Surrogate-model predictions

## cubic ZnS (110)/hexagonal MoTe2 (0001) interface
estimated r2SCAN+rVV10 results
work of separation: 0.3 J/m²

## Pb(001) on MgTiO3(0001) (ilmenite structure)
estimated r2SCAN+rVV10 results
remark: this method failed a lab check: a work of adhesion's change between two substrates
work of separation: 0.5 J/m²

## La4Ti3O12 (0001)/Ca2SnO4 (010) interface
estimated r2SCAN+rVV10 results
work of separation: 1.3 J/m²

## Zr5Al3C (10-10)/Pd7Se2 (001) interface
estimated r2SCAN+rVV10 results
work of separation: 3.9 J/m²